At the ML-r2SCAN meta-GGA level, Lu3Hf5Sc8C3N12 (R3m) shows a compression modulus of 216 GPa.
According to ML-r2SCAN meta-GGA, Nb2PdCu (P4/mmm) has a compression modulus of 189 GPa.